Rough figures, taken from calculations and perturbed at random

approximate HSE06 hybrid DFT run on m-hafnium(IV) oxide, lithium–lanthanum complex (Li_i–La_Hf) (remark: the host may rearrange around La_Hf(+1)) finished: binding energy (positive if they attract) (La_Hf(+1) + Li_i(+1) → La_Hf–Li_i(+2)) = -0.19 eV
approximate r2SCAN meta-GGA run on wurtzite gallium mononitride, interstitial beryllium diffusion, doubly positive finished: migration barrier (within the (0 0 1) plane) = 0.79 eV
approximate HSE06 hybrid DFT run on zinc-blende InP in F-43m, vacancy of In next to a vacancy of P (remark: v_In can rearrange into a lower defect) finished: binding energy (positive if they attract) (v_In(-3) + v_P(+1) → v_In–v_P(-2)) = 1.73 eV
approximate HSE06 hybrid DFT run on α-quartz GeO2 in P3121, Al on Ge's site next to a vacancy of O (remark: a lower state of Al_Ge–v_O(+2) may be missing) finished: binding energy (positive if they attract) (Al_Ge(0) + v_O(+2) → Al_Ge–v_O(+2)) = 0.86 eV
approximate HSE06 hybrid DFT run on diamond cubic elemental silicon, selenium–boron complex (Se_Si–B_Si) finished: binding energy (positive if they attract) (B_Si(-1) + Se_Si(+2) → B_Si–Se_Si(+1)) = 1 eV
approximate HSE06 hybrid DFT run on HfSiO4 (hafnium(IV) silicate) in I41/amd, silicon–lanthanum complex (Si_Hf–La_Hf) (remark: the host may rearrange around La_Hf–Si_Hf(+1)) finished: binding energy (positive if they attract) (La_Hf(0) + Si_Hf(+1) → La_Hf–Si_Hf(+1)) = 1.14 eV
approximate HSE06 hybrid DFT run on beta-gallium sesquioxide, titanium–carbon complex (Ti_Ga–C_O) finished: transition level above valence band (+3/+1) = 1.9 eV
approximate HSE06 hybrid DFT run on ordered Hf0.5Zr0.5O2 in Pc, vacancy–nitrogen complex (V_O–N_O), ordered alloy structure (remark: a level of N_O–v_O may be missing) finished: transition level above valence band (0/-1) = 4.19 eV
approximate HSE06 hybrid DFT run on wurtzite aluminium nitride, zirconium–gallium complex (Zr_Al–Ga_Al) finished: binding energy (positive if they attract) (Fermi level at mid-gap) = -0.17 eV
approximate HSE06 hybrid DFT run on 4H-carborundum in P63mc, oxygen incorporated on the carbon sublattice finished: transition level above valence band (+1/0) = 2.55 eV
approximate HSE06 hybrid DFT run on monoclinic zirconium(IV) oxide, yttrium–nitrogen complex (Y_Zr–N_O) finished: binding energy (positive if they attract) (N_O(+2) + Y_Zr(-1) → N_O–Y_Zr(+1)) = 0.44 eV
approximate HSE06 hybrid DFT run on zincblende cadmium(II) telluride in F-43m, vacancy–gallium complex (V_Cd–Ga_Cd) finished: binding energy (positive if they attract) (between neutral defects) = 1.52 eV
approximate HSE06 hybrid DFT run on α-quartz SiO2 in P3221, As on Si's site next to F on O's site finished: binding energy (positive if they attract) (As_Si(+1) + F_O(+1) → As_Si–F_O(+2)) = -1.18 eV
approximate HSE06 hybrid DFT run on theta-Al2O3 in C2/m, F on O's site next to Hf on Al's site finished: transition level above valence band (+2/0) = 4.53 eV
approximate HSE06 hybrid DFT run on bixbyite diindium trioxide, nitrogen–fluorine complex (N_O–F_O) finished: transition level above valence band (+1/0) = 0.94 eV
approximate HSE06 hybrid DFT run on wurtzite beryllium monoxide, hydrogen–hydrogen complex (H_i–H_i) finished: binding energy (positive if they attract) (between neutral defects) = 3.89 eV
approximate HSE06 hybrid DFT run on rutile tin(IV) oxide, fluorine–fluorine complex (F_O–F_O) finished: binding energy (positive if they attract) (between neutral defects) = -0.52 eV
approximate r2SCAN meta-GGA run on diamond-cubic carbon, interstitial indium diffusion, singly positive (remark: In r2SCAN a form with the displaced host atom further from the guest, or the host further rearranged, lies up to 0.6 eV below the lowest compact form; At the highest saddle the closed shell isn't the lowest electronic state; If the spin changes on the way, to 2 unpaired electrons, the barrier in r2SCAN could be as low as 4.68 eV; If the spin changes on the way, to 2 unpaired electrons, the barrier in HSE06 could be as low as 4.81 eV) finished: migration barrier (in all three dimensions) = 4.9 eV
approximate HSE06 hybrid DFT run on hexagonal lanthanum sesquioxide, silicon–hafnium complex (Si_La–Hf_La) (remark: Hf_La–Si_La(-2) has rearranged away from the named sites; the host may rearrange around Hf_La–Si_La(-2)) finished: binding energy (positive if they attract) (Hf_La(-1) + Si_La(-1) → Hf_La–Si_La(-2)) = 0.79 eV
approximate HSE06 hybrid DFT run on h-BN in P63/mmc, Mg on B's site next to interstitial H finished: binding energy (positive if they attract) (Mg_B(-1) + H_i(+1) → Mg_B–H_i(0)) = 3.48 eV
approximate HSE06 hybrid DFT run on MgO (magnesium monoxide) in Fm-3m, lithium–gallium complex (Li_Mg–Ga_Mg) finished: binding energy (positive if they attract) (between neutral defects) = 5.94 eV
approximate r2SCAN meta-GGA run on GaAs in F-43m, Si migration by the interstitial mechanism, zinc-blende, charge +2 finished: migration barrier (in all three dimensions) = 1.2 eV
approximate r2SCAN meta-GGA run on bixbyite scandium sesquioxide, interstitial gold diffusion, singly negative (remark: In r2SCAN a form with the displaced host atom further from the guest, or the host further rearranged, lies up to 0.8 eV below the lowest compact form) finished: migration barrier (in all three dimensions) = 1.95 eV
approximate HSE06 hybrid DFT run on CaF2 (calcium difluoride) in Fm-3m, vacancy–yttrium complex (V_Ca–Y_Ca) (remark: the host may rearrange around Y_Ca–v_Ca(+1)) finished: transition level above valence band (+1/0) = 0.97 eV
approximate HSE06 hybrid DFT run on β-trisilicon tetranitride, hafnium–aluminum complex (Hf_Si–Al_Si) finished: binding energy (positive if they attract) (Al_Si(0) + Hf_Si(0) → Al_Si–Hf_Si(0)) = -0.34 eV